{"formula": "Ag3Sc4CaSr3NaTe12", "sg": "#5", "xc": "ML-r2SCAN+rVV10", "electron effective mass [electron masses]": 0.8}
{"formula": "V2H4Se2O9", "sg": "#14", "xc": "ML-r2SCAN+rVV10", "electron effective mass [electron masses]": 12}
{"formula": "Rb2SnMo3O12", "sg": "C2", "xc": "ML-DFT (r2SCAN)", "electron effective mass [electron masses]": 7}
{"formula": "NaCeIn2Br6", "sg": "C2/c", "xc": "ML-r2SCAN+U+rVV10", "electron effective mass [electron masses]": 35}
{"formula": "BiZn4Mg8Sb3As4", "sg": "#123", "xc": "ML-DFT (r2SCAN)", "electron effective mass [electron masses]": 0.19}
{"formula": "ZrAgCsTe3", "sg": "#11", "xc": "ML-r2SCAN+rVV10", "electron effective mass [electron masses]": 0.7}
{"formula": "Pd2CaO5", "sg": "#15", "xc": "ML-DFT (r2SCAN)", "electron effective mass [electron masses]": 1.5}
{"formula": "TiZnY2O6", "sg": "#146", "xc": "ML-DFT (r2SCAN)", "electron effective mass [electron masses]": 6}
{"formula": "RbH3", "sg": "R3m", "xc": "ML-DFT (r2SCAN)", "electron effective mass [electron masses]": 1.1}
{"formula": "BiInErHS4", "sg": "#81", "xc": "ML-DFT (r2SCAN)", "electron effective mass [electron masses]": 0.5}
{"formula": "Sc2Mg2Se5", "sg": "#19", "xc": "ML-r2SCAN+rVV10, without spin-orbit coupling, over all directions", "electron effective mass [electron masses]": 1.4}
{"formula": "MgCaSe2", "sg": "#59", "xc": "ML-r2SCAN+rVV10", "electron effective mass [electron masses]": 0.4}
{"formula": "TlKO", "sg": "#59", "xc": "ML-r2SCAN+rVV10", "electron effective mass [electron masses]": 0.4}
{"formula": "V3Mg2Ca3O12", "sg": "#142", "xc": "ML-r2SCAN+U", "electron effective mass [electron masses]": 17}
{"formula": "TcReTl2S4", "sg": "#148", "xc": "ML-r2SCAN+rVV10", "electron effective mass [electron masses]": 1.5}
{"formula": "Be6SiP2S", "sg": "#115", "xc": "ML-r2SCAN+rVV10", "electron effective mass [electron masses]": 0.3}
{"formula": "C4H11NO6P2", "sg": "#2", "xc": "ML-r2SCAN+rVV10", "electron effective mass [electron masses]": 1.1}
{"formula": "SnAlInO5", "sg": "#58", "xc": "ML-r2SCAN+rVV10", "electron effective mass [electron masses]": 0.3}
{"formula": "CoK2I4", "sg": "#62", "xc": "ML-r2SCAN+U+rVV10", "electron effective mass [electron masses]": 21}
{"formula": "Zn2Na3SbO6", "sg": "#12", "xc": "ML-DFT (r2SCAN)", "electron effective mass [electron masses]": 0.3}
{"formula": "In2AlAc3Li6S12", "sg": "#40", "xc": "ML-r2SCAN+rVV10", "electron effective mass [electron masses]": 0.8}
{"formula": "Rb3P6N11", "sg": "#213", "xc": "ML-DFT (r2SCAN)", "electron effective mass [electron masses]": 0.6}
{"formula": "Hf6PbO13", "sg": "#8", "xc": "ML-DFT (r2SCAN)", "electron effective mass [electron masses]": 1.7}
{"formula": "Ta6Sr5O20", "sg": "#87", "xc": "ML-DFT (r2SCAN)", "electron effective mass [electron masses]": 0.9}
{"formula": "Cu2CaO4", "sg": "#88", "xc": "ML-DFT (r2SCAN)", "electron effective mass [electron masses]": 2.3}
{"formula": "BiAc2K3Se4S2", "sg": "#4", "xc": "ML-DFT (r2SCAN)", "electron effective mass [electron masses]": 0.8}
{"formula": "PtAu2MoO6", "sg": "P2/c", "xc": "ML-DFT (r2SCAN)", "electron effective mass [electron masses]": 1.4}
{"formula": "Nb2Cs2O7", "sg": "#12", "xc": "ML-DFT (r2SCAN)", "electron effective mass [electron masses]": 5}
{"formula": "VN3Te2I2", "sg": "#2", "xc": "ML-r2SCAN+rVV10", "electron effective mass [electron masses]": 1.7}
{"formula": "AlZn2O2N", "sg": "#36", "xc": "ML-DFT (r2SCAN)", "electron effective mass [electron masses]": 0.3}
{"formula": "Bi4InBa3RbCs5As", "sg": "#166", "xc": "ML-r2SCAN+rVV10", "electron effective mass [electron masses]": 0.24}
{"formula": "LiKF2", "sg": "#129", "xc": "ML-DFT (r2SCAN)", "electron effective mass [electron masses]": 0.6}